Machine-learning estimates (not simulated directly).

crystal & theory & remark & dens. [g/cm3] \\
\hline
amorphous In34S30Sn27Hf9 oxide & ML-r²SCAN+rVV10 & a learned potential made the glass & 5.61 \\
a-La21.8P15.2O47.9N15.1 & ML-r²SCAN+rVV10 & a learned potential made the glass & 5.18 \\
a-Al42.1Hf2.7O28.7N26.5 & ML-r²SCAN+rVV10 & a learned potential made the glass & 3.65 \\
amorphous Fe67B18Ni15 & ML-r2SCAN meta-GGA & a learned potential made the glass & 7.57 \\